Surrogate-model predictions

formula, system, functional, result
4H-SiC, single S atom replacing Si with Ni at an interstitial site as its nearest neighbour, ML-HSE06, binding energy for E_F pinned at the conduction band's bottom 1.14 eV
monoclinic HfO2, interstitial Li next to an O interstitial, ML-estimated HSE06, binding energy for E_F pinned at mid-gap 0.98 eV